# Machine-learning estimates for real and hypothetical materials (not calculations)

PdRu/a-Al2O3 gate stack; ML-r²SCAN (remark: a learned potential made the glass; this method failed a lab check); EWF 4.74 eV
Sr3Ru/a-Al2O3 gate stack; ML-r²SCAN (remark: a learned potential made the glass; this method failed a lab check); EWF 3.25 eV
Mg3Fe/a-ZrO2 gate stack; ML-r²SCAN (remark: a learned potential made the glass; this method failed a lab check); EWF 3.50 eV
Mg3Ni/a-HfO2 gate stack; ML-r²SCAN (remark: a learned potential made the glass; this method failed a lab check); EWF 3.28 eV
CrNb/a-SiO2 gate stack; ML-r²SCAN (remark: a learned potential made the glass; this method failed a lab check); EWF 3.89 eV
crystalline AlW/a-Al2O3 gate stack; ML-r²SCAN (remark: a learned potential made the glass; this method failed a lab check); EWF 3.88 eV
crystalline VWN2 on amorphous SiO2; ML-r²SCAN (remark: a learned potential made the glass; this method failed a lab check); EWF 3.87 eV
Ni3Tc/a-Al2O3 gate stack; ML-r²SCAN (remark: a learned potential made the glass; this method failed a lab check); EWF 4.45 eV
crystalline TaZrN2/a-HfO2 gate stack; ML-r²SCAN (remark: a learned potential made the glass; this method failed a lab check); EWF 4.29 eV
crystalline MoWC2 on amorphous ZrO2; ML-r²SCAN (remark: a learned potential made the glass; this method failed a lab check); EWF 4.21 eV
crystalline Ir3Ru/a-ZrO2 gate stack; ML-r²SCAN (remark: a learned potential made the glass; this method failed a lab check); EWF 4.91 eV
crystalline ZrMoC2/a-HfO2 gate stack, with 7 interfacial O atoms per nm²; ML-r²SCAN (remark: a learned potential made the glass; this method failed a lab check); EWF 4.08 eV
MoW/a-ZrO2 gate stack, with 2 interfacial O atoms per nm²; ML-r²SCAN (remark: a learned potential made the glass; this method failed a lab check); EWF 4.07 eV
AgMn/a-ZrO2 gate stack; ML-r²SCAN (remark: a learned potential made the glass; this method failed a lab check); EWF 3.99 eV
crystalline RuAlN2/a-HfO2 gate stack; ML-r²SCAN (remark: a learned potential made the glass; this method failed a lab check); EWF 4.02 eV
crystalline AlTc/a-Al2O3 gate stack; ML-r²SCAN (remark: a learned potential made the glass; this method failed a lab check); EWF 4.31 eV